Output of a DFT surrogate for real and hypothetical materials (not first-principles results)

crystal	space group	case	method	remark	result
Gd3I2Br4F3	I-42d	-	ML-r2SCAN+rVV10	-	largest spin moment within a sphere 6.97 μB
HfRh4Zn2Ge	P4/mmm	-	ML-r2SCAN	-	Young's modulus 207 GPa
ScW2	P-3m1	-	ML-r2SCAN	-	universal anisotropy index 0.281
R-3m NaYS2(10-14) on P-3m1 Pd3P2S8(0001)	-	-	ML-r2SCAN+rVV10	-	shortest distance across 3.07 Å
Th2Sc3ZnGa12Ni2	P-31m	-	ML-r2SCAN	-	width of hyperbolic range 0.000 eV
Pt2ZrSe4	P21/m	-	ML-r2SCAN+rVV10	-	mean phonon frequency 153 cm-1
Li4Be3V3O12Cl	P-43n	-	ML-r2SCANh	-	volume 12.1 Å³ per atom
BiYO3	Cmcm	-	ML-r2SCAN shifted to the HSE06 gap	-	refractive index at long wavelengths 2.25
LiBiZnO4	Imma	-	ML-r2SCAN shifted to the HSE06 gap	-	estimated onset above band gap 0.653 eV
Zr2TiCo22Cu	I4/m	-	ML-r2SCAN	-	mean interband ε2 from 800 to 2500 nm 55.0
YTl2O4I	P4/mmm	at 300 K	ML-r2SCAN	-	median free path (heat carriers) 10.5 nm
LuSc3O6	P21	-	ML-HSE06	-	birefringence 0.031
MgBiAs2	I-42d	(110) surface	ML-r2SCAN	-	estimated gap at face 0.35 eV
Ca2HfNi4Ga3	P-4m2	-	ML-r2SCAN	-	volume 17.2 Å³ per atom
SrCuAs2	P4/nmm	-	ML-r2SCAN	-	interband ε2 (1.25 eV) 5.22
SrSc3Se(PSe4)3	P21/m	-	ML-r2SCAN+U	-	Debye temperature of the mean phonon frequency 340 K
Ca6Pt13Al4	Im-3m	-	ML-r2SCAN	-	wavelength (dip in reflectance) 492 nm
LiSi2N3	Cmc21	Si self-interstitial (Si_i), optimal growth conditions for forming the defect	ML-r2SCAN with HSE06 band edges	further charges may be stable	formation energy with Fermi level at valence band top (charge +1) 4.56 eV
Sr2Sn2As2P	C2/m	-	ML-r2SCAN+rVV10	-	resistivity times mean free path along worst axis 195 ×10⁻¹⁶ Ω m²
Nb0.9Ca0.1O2.35 glass	-	-	ML-r2SCAN with HSE06's shift	a learned potential made the glass; this method failed a lab check	refractive index at 633 nm 2.112
Ni2AuZn5	I4/mmm	-	ML-r2SCAN	-	elastic constant (C44) 81.9 GPa
ordered Ba0.5Ca0.5Cl2	P2/c	-	ML-HSE06	-	estimated least direct gap 6.81 eV
VGe2 on AlGaN2(0001)	-	-	ML-r2SCAN with HSE06 band edges	this method failed a lab check	hole barrier 2.42 eV
Sc8TaBi4W	I4/mcm	-	ML-r2SCAN	-	net moment 0.001 μB per atom